Properties predicted by machine learning for known or invented materials (not calculations).

We ran ML-DFT (r2SCAN) on triclinic Ag4Mg4SbP3 (space group P-1) (at 300 K) and found that its phonon thermal conductivity of the isotopically pure crystal is 0.8 W/m-K.
When a dilute Sr solute in W (space group Pm-3n) is calculated with ML-DFT (r2SCAN), the solution energy referenced to the solute's elemental chemical potential is 6.5 eV.